Calculated results with some random noise added

Task: estimate the approximate r²SCAN result for Zn migration by the interstitial mechanism in Al2O3 (C2/m) (θ-phase, charge 0).
Answer: barrier to migration in the [0 1 0] direction 0.87 eV